Machine-learning estimates, not calculations

compound & method & work of separation [J/m²] \\
\hline
cubic Ir(110)/orthorhombic RuB₂(100) junction & estimated r2SCAN+rVV10 & 4.6 \\